Estimated by a model fitted to DFT

With ML-estimated HSE06 hybrid DFT, we obtain for interstitial Cl next to interstitial Ni in 3C-SiC (F-43m) (remark: shallow levels aren't counted) a transition level below conduction band (+1/-1) of 0.14 eV.

With ML-predicted HSE06 hybrid DFT, we obtain for the Ti–Ta complex (TiHf–TaHf) in ferroelectric orthorhombic HfO₂ (remark: shallow levels aren't counted) a transition level below conduction band (-3/-4) of 0.57 eV.

Calculations on the Sn–Lu complex (SnAl–LuAl) in theta-Al₂O₃ (C2/m, no. 12) with estimated HSE06 hybrid DFT (remark: shallow levels aren't counted) yield a transition level below conduction band (+1/-1) of 1.58 eV.